# Learned estimates of DFT results

We ran ML-r2SCAN+rVV10 with HSE06 band edges on the AgScO₂ (01-12)/MgI₂ (0001) heterojunction and found that its valence offset (film less substrate) is 0.91 eV. When monolayer GaSe on ZrSiTe is calculated with ML-r2SCAN+rVV10 with HSE06 band edges (remark: this method failed a lab check), the electron barrier is 1.56 eV.